Output of a DFT surrogate (not calculations)

| Formula | Space group | Case | Method | Remark | Ionization energy [eV] |
|---|---|---|---|---|---|
| monoclinic SrLi$_2$NiF$_6$ | P2$_1$/c, no. 14 | (010) facet, from the bulk band edges | ML-r2SCAN+U | - | 7.5 |
| tetragonal InAsSe$_4$ | I4$_1$/amd, no. 141 | (101) facet, from the bulk band edges | ML-r²SCAN | - | 5.8 |
| Cs2NaGaF6 | Fm-3m | (110) surface, from the bulk band edges | ML-HSE | - | 9.8 |
| orthorhombic TlOCl | Pmmn, no. 59 | (010) facet, from the bulk band edges | ML-r²SCAN | - | 8.1 |
| orthorhombic KCuUSe$_3$ | Cmcm, no. 63 | (011) facet, from the bulk band edges | ML-r2SCAN+rVV10 | - | 4.9 |
| Ag₂ScRuO₅(0 1 0) surface | Pnma, #62 | from the bulk band edges | ML-HSE | - | 6.0 |
| orthorhombic CaF$_2$ | Fddd, no. 70 | (101) facet, from the bulk band edges | ML-r²SCAN | - | 8.6 |
| Na2BeGeAs2 | P1 | (001) surface, from the bulk band edges | ML-HSE | - | 2.7 |
| triclinic Zr$_2$MoO$_6$ | P$\bar{1}$, no. 2 | (01$\bar{1}$) facet, from the bulk band edges | ML-r2SCAN+U | - | 6.1 |
| tetragonal Cd$_2$TeSe | P$\bar{4}$m2, no. 115 | (112) facet, from the bulk band edges | ML-HSE | - | 5.9 |
| CdSe | P63mc | (21-30) surface, from the bulk band edges | ML-r2SCAN+rVV10 | - | 6.0 |
| rhombohedral La$_3$SO$_6$ | R$\bar{3}$, no. 148 | (21$\bar{3}$4) facet, from the bulk band edges | ML-r2SCAN+U | - | 3.9 |
| BaO2 | P21/c | (11-1) surface, from the bulk band edges | ML-r²SCAN | - | 3.7 |
| orthorhombic BaBi$_2$O$_4$ | Pnma, no. 62 | (100) facet, from the bulk band edges | ML-r²SCAN | - | 4.4 |
| orthorhombic SnBrF | Pnma, no. 62 | (121) facet, from the bulk band edges | ML-HSE | - | 6.7 |
| triclinic KScSe$_2$ | P1, no. 1 | (2$\bar{1}$0) facet, from the bulk band edges | ML-r2SCAN+rVV10 | - | 4.8 |
| triclinic Ca$_4$Zr$_3$TiO$_{12}$ | P$\bar{1}$, no. 2 | (010) facet, from the bulk band edges | ML-r²SCAN | - | 6.1 |
| CaSiO3 | Pnma | (100) surface, from the bulk band edges | ML-HSE | - | 7.8 |
| orthorhombic Na$_2$BiCrF$_8$ | Cmmm, no. 65 | (001) facet, from the bulk band edges | ML-HSE | - | 7.2 |
| RbAu2As | Cmcm | (010) surface, from the bulk band edges | ML-r²SCAN | - | 3.1 |
| monoclinic CaTeO$_3$ | P2$_1$/m, no. 11 | (001) facet, from the bulk band edges | ML-r²SCAN | - | 5.5 |
| monoclinic LiCuSnS$_3$ | Cc, no. 9 | (13$\bar{3}$) facet, from the bulk band edges | ML-HSE | - | 5.9 |
| rhombohedral Te$_{24}$W$_{19}$S$_{12}$ | R3m, no. 160 | (11$\bar{2}$0) facet, from the bulk band edges | ML-HSE | - | 5.0 |
| hexagonal Sr$_5$(PO$_4$)$_3$F | P6$_3$/m, no. 176 | (0001) facet, from the bulk band edges | ML-HSE | - | 6.7 |
| orthorhombic Rb$_2$Li$_2$B$_2$O$_5$ | Cmcm, no. 63 | (100) facet, from the bulk band edges | ML-HSE | - | 5.5 |
| tetragonal CuCa$_2$InSe$_4$ | I$\bar{4}$2m, no. 121 | (100) facet, from the bulk band edges | ML-HSE | - | 5.9 |
| rhombohedral Ba$_3$MgPdO$_6$ | R$\bar{3}$c, no. 167 | (11$\bar{2}$0) facet, from the bulk band edges | ML-r²SCAN | - | 3.3 |
| monoclinic K$_2$CaCeTe$_4$ | P2/m, no. 10 | (110) facet, from the bulk band edges | ML-r²SCAN | - | 4.5 |
| triclinic NaCr$_5$AgSb$_5$O$_{16}$ | P$\bar{1}$, no. 2 | (001) facet, from the bulk band edges | ML-HSE | - | 5.0 |
| NaEr2GeP4S12 | Imm2 | (150) surface, from the bulk band edges | ML-HSE | 4f levels left out | 6.4 |
| Rb3SiAs2 | C2/c | (001) surface, from the bulk band edges | ML-HSE | - | 1.9 |
| monoclinic Cu$_2$ZnSiS$_2$Se$_2$ | C2, no. 5 | (100) facet, from the bulk band edges | ML-r²SCAN | - | 4.7 |